Ti2Tl2TeO6 in C2/m / ML-r2SCAN meta-GGA / static dielectric constant 43.2